At the ML-r2SCAN+rVV10 with HSE06 band edges level, monolayer ZrNCl on Pd(100) (remark: this method failed a lab check) shows an electron injection barrier of 0.2 eV.
At the ML-r2SCAN+rVV10 level, Nd2Zr3BiIrN2 in Cm shows a shear modulus of 62 GPa.
At the ML-r²SCAN level, LiLa2Y6Zn3Ge10 in Amm2, orthorhombic shows an estimated Eg of 0.0 eV.
According to ML-r²SCAN, melt-quenched amorphous Si0.71Y0.29O0.93N0.62 (remark: a learned potential made the glass) has a formation energy per atom of -2.4 eV per atom.